These calculated values have been blurred a little, so none is exact

| crystal | case | method | remark | 0/-2 charge-state transition energy above the VBM [eV] |
|---|---|---|---|---|
| monoclinic HfO2 | In at a Hf site paired with a Li_i interstitial | approximate HSE06 | some electrons of In_Hf–Li_i(-2) may be the host's own | 4.86 |